Output of a DFT surrogate (not simulated directly).

With ML-r2SCAN meta-GGA, we obtain for K4Li3Tl2Ga3F18 [R-3m] (at a temperature of 300 K) a lattice thermal conductivity κl in the absence of isotopic disorder of 0.86 W/m·K.
With ML-r2SCAN meta-GGA, we obtain for C35H24Cu2N2O14 [P-1] (temperature: 300) a directionally averaged lattice thermal conductivity κl at 300 K for a monoisotopic composition (Peierls–Boltzmann equation, r2SCAN) of 1.66 W/m·K.
With ML-r2SCAN+rVV10, we obtain for barium scandium protactinium sulfide (Ba2ScPaS6) [P2_1/c] (at a temperature of 300 K) a lattice thermal conductivity κl in the absence of isotopic disorder of 1.39 W/m·K.
With ML-r2SCAN+rVV10, we obtain for MnSeS [C2/m] (at a temperature of 300 K) a lattice thermal conductivity κl in the absence of isotopic disorder of 20.0 W/m·K.
With ML-r2SCAN+U, we obtain for cesium iron fluoride (CsFeF3) [Cmcm] (at a temperature of 300 K) a lattice thermal conductivity κl in the absence of isotopic disorder of 1.74 W/m·K.
With ML-r2SCAN+rVV10, we obtain for Sr2PTiS5 [Cmc2_1] (at a temperature of 300 K) a lattice thermal conductivity κl in the absence of isotopic disorder of 1.52 W/m·K.
Calculations on indium cobalt tin oxide (In4CoSnO8) [P-1] with ML-r2SCAN+rVV10 yield a directionally averaged lattice thermal conductivity κl at 300 K for a monoisotopic composition (Peierls–Boltzmann equation, r2SCAN) of 9.4 W/m·K.
Calculations on Ge2Si [C2/m] with ML-r2SCAN meta-GGA yield a directionally averaged lattice thermal conductivity κl at 300 K for a monoisotopic composition (Peierls–Boltzmann equation, r2SCAN) of 47 W/m·K.